Estimated by a model fitted to DFT

ML-HSE06 gives the V_N-F_i complex in hexagonal BN (remark: shallow levels aren't counted) a transition level below conduction band (0/-1) of 0.64 eV.

ML-predicted HSE06 gives As at a site normally held by Zr paired with one Ga atom in place of a host O atom at nearest-neighbour distance in monoclinic ZrO2 (remark: shallow levels aren't counted) a ε(-2/-3) measured down from the conduction band edge of 0.72 eV.

estimated HSE06 predicts that Al replacing a Ce atom paired with Cu in place of one Ce atom in fluorite CeO2 (remark: shallow levels aren't counted) has a depth of the -1/-2 level below the CBM of 2.27 eV.

ML-HSE06 predicts that a complex of In occupying one Hf site and one Cr atom in an interstitial position at nearest-neighbour separation in monoclinic HfO2 (remark: shallow levels aren't counted) has a CBM-referenced depth of ε(+1/0) of 2.62 eV.

estimated HSE06 gives a complex of Hf replacing a Si atom and an extra, interstitial Fe atom in orthorhombic Si2N2O (remark: shallow levels aren't counted) a transition level below conduction band (+1/0) of 3.43 eV.

ML-HSE06 predicts that the Hf_Ga-Ti_Ga pair in wurtzite GaN (P63mc) (remark: shallow levels aren't counted) has a charge transition level (+2/+1) below the conduction band minimum of 0.88 eV.

ML-predicted HSE06 predicts that In on Al's site next to Ta on Al's site in θ-Al2O3 (remark: shallow levels aren't counted) has an energy of the +2/+1 transition below the conduction band bottom of 2.58 eV.

ML-HSE06 gives the K_Ga substitutional defect immediately neighbouring C on the Ga sublattice in GaSb-I (remark: shallow levels aren't counted) a depth of the +1/0 level below the CBM of 0.65 eV.

estimated HSE06 gives a complex of yttrium substituting for calcium and an extra, interstitial nitrogen atom in CaF2 (Fm-3m) (remark: shallow levels aren't counted) a transition level below conduction band (0/-2) of 0.23 eV.

surrogate DFT-HSE06 gives the complex formed by interstitial Cu and interstitial vanadium in alpha-OSn (P4/nmm, #129) (remark: shallow levels aren't counted) a (+3/+4) charge transition level below the CBM of 0.44 eV.

ML-predicted HSE06 predicts that a complex of tin in place of one silicon atom and titanium replacing a silicon atom in β-Si3N4 (P63/m) (remark: shallow levels aren't counted) has a distance of the -1/-2 level below the conduction band of 1.27 eV.

ML-estimated HSE06 gives substitutional Sn on the C sublattice paired with an extra, interstitial O atom in 3C-SiC (F-43m) (remark: shallow levels aren't counted) a ε(+1/0) measured down from the conduction band edge of 1.17 eV.